Values estimated by a neural network:

ML-r2SCAN with HSE06 band edges run on BaB2C2 (I4/mcm, tetragonal), point defect H(i), defect formation energy minimized over growth conditions (remark: further charges may be stable) finished: E_f(q = +1, EF = E_VBM) = 0.31 eV
ML-r2SCAN with HSE06 band edges run on BaLaMgTaO6 (Pc, monoclinic), point defect V(Mg), defect formation energy minimized over growth conditions (remark: further charges may be stable) finished: E_f(q = +1, EF = E_VBM) = 3.27 eV
ML-r2SCAN with HSE06 band edges run on BiIrS (P213, cubic), point defect H(S), defect formation energy minimized over growth conditions (remark: further charges may be stable) finished: E_f(q = +1, EF = E_VBM) = 1.60 eV
ML-r2SCAN+rVV10 with HSE06 band edges run on Mg3TeSe2 (Cc), O on Te's site, in the growth that favours it most (remark: further charges may be stable) finished: E_f(q = +1, EF = E_VBM) = 1.79 eV
ML-r2SCAN+rVV10 with HSE06 band edges run on HfS3 (P21/m, monoclinic), point defect Cl(S), defect formation energy minimized over growth conditions (remark: further charges may be stable) finished: E_f(q = +1, EF = E_VBM) = -0.23 eV
ML-r2SCAN+rVV10 with HSE06 band edges run on CdZnTe2 (R3m, rhombohedral), point defect F(Te), defect formation energy minimized over growth conditions (remark: further charges may be stable) finished: E_f(q = +1, EF = E_VBM) = 0.66 eV
ML-r2SCAN+rVV10 with HSE06 band edges run on K2Te3O4 (Pm, monoclinic), point defect V(Te), defect formation energy minimized over growth conditions (remark: further charges may be stable) finished: E_f(q = +1, EF = E_VBM) = 1.41 eV
ML-r2SCAN+rVV10 with HSE06 band edges run on In3AlAs4 (P-43m, cubic), point defect H(i), defect formation energy minimized over growth conditions (remark: further charges may be stable) finished: E_f(q = +1, EF = E_VBM) = 1.22 eV
ML-r2SCAN with HSE06 band edges run on Al4C3 (R-3m), N on C's site, in the growth that favours it most (remark: further charges may be stable) finished: E_f(q = +1, EF = E_VBM) = -1.22 eV
ML-r2SCAN+rVV10 with HSE06 band edges run on Cu2ZnGeTe3S (Cm, monoclinic), point defect I(Te), defect formation energy minimized over growth conditions (remark: further charges may be stable) finished: E_f(q = +1, EF = E_VBM) = 1.05 eV
ML-r2SCAN+rVV10 with HSE06 band edges run on Zn2TeSe (P3m1, trigonal), point defect Al(Zn), defect formation energy minimized over growth conditions (remark: further charges may be stable) finished: E_f(q = +1, EF = E_VBM) = -0.70 eV
ML-r2SCAN with HSE06 band edges run on ScNiSb (F-43m), Al on Sb's site, in the growth that favours it most (remark: further charges may be stable) finished: E_f(q = +1, EF = E_VBM) = 1.91 eV
ML-r2SCAN with HSE06 band edges run on Y3AlS6 (Cmc21), interstitial H, in the growth that favours it most (remark: further charges may be stable) finished: E_f(q = +1, EF = E_VBM) = -0.11 eV
ML-r2SCAN with HSE06 band edges run on SrAl2Sb2O7 (C2/m), O vacancy, in the growth that favours it most (remark: further charges may be stable) finished: E_f(q = +1, EF = E_VBM) = 0.72 eV
ML-r2SCAN+rVV10 with HSE06 band edges run on CdSe (F-43m, cubic), point defect In(Cd), defect formation energy minimized over growth conditions (remark: further charges may be stable) finished: E_f(q = +1, EF = E_VBM) = -1.28 eV
ML-r2SCAN+rVV10 with HSE06 band edges run on In3AsS6 (P-1, triclinic), point defect Sn(In), defect formation energy minimized over growth conditions (remark: further charges may be stable) finished: E_f(q = +1, EF = E_VBM) = -0.83 eV